Surrogate-model predictions for possibly hypothetical materials.

Crystal  Theory  Remark  Electron barrier from the first layer into the second [eV]
junction between Si0.09375Ge0.90625 and In0.5Al0.5P, strained to GaAs (110)  ML-HSE06 with spin–orbit coupling  this method failed a lab check  0.14
junction between In0.1875Al0.8125As0.125P0.875 and In0.3125Ga0.6875As0.8125P0.1875, strained to AlP (001)  ML-HSE06 with spin–orbit coupling  this method failed a lab check  0.14
junction between InAs and GaAs, strained to GaAs (001)  ML-HSE06 with spin–orbit coupling  this method failed a lab check  0.59
In0.375Al0.625As0.375P0.625/Al0.5Ga0.5As on InP(001)  ML-HSE06 with spin–orbit coupling  this method failed a lab check  0.07